Calculated results with some random noise added

| Formula | Space group | Case | Method | Remark | Result |
|---|---|---|---|---|---|
| 4H-SiC | P63mc | Be_Si substitution next to S replacing a C atom | approximate HSE06 | - | binding energy (positive if they attract) (Be_Si(-2) + S_C(+2) → Be_Si–S_C(0)) 3.45 eV |
| monoclinic ZrO2 | - | Ge at a site normally held by Zr paired with substitutional Ga on the Zr site at nearest-neighbour distance | approximate HSE06 | the host may rearrange around Ga_Zr–Ge_Zr(+1) | transition level for +1/0 relative to the VBM 0.42 eV |
| m-HfO2 | - | nearest-neighbour configuration of Ti on the Hf sublattice and a single Lu atom replacing Hf | approximate HSE06 | - | ε(+2/+1) − E_V 0.48 eV |
| beta-Ga2O3 | C2/m | Ca_Ga-Li_Ga pair | approximate HSE06 | - | ε(-1/-2) referenced to the valence band edge 1.97 eV |
| HfZrO4 | Pc | La on Hf's site next to Y on Hf's site, an ordered alloy | approximate HSE06 | the host may rearrange around La_Hf–Y_Hf(+2); the host may rearrange around La_Hf–Y_Hf(+1) | thermodynamic charge transition level (+2/+1) from the valence band -0.13 eV |
| alpha-quartz SiO2 | P3221 | As substituting for Si directly beside the O interstitial | approximate HSE06 | the host may rearrange around As_Si–O_i(-3); As_Si–O_i(-3) may not be converged | position of the -1/-3 level above the VBM 6.34 eV |
| c-Si | - | complex of Se replacing a Si atom and a Zn_Si substitution | approximate HSE06 | - | transition level above valence band (+1/0) 0.21 eV |
| BN | F-43m | complex of the Be-on-B substitution and the C-on-N substitution at nearest-neighbour separation | approximate HSE06 | - | 0/-1 charge-state transition energy above the VBM 1.45 eV |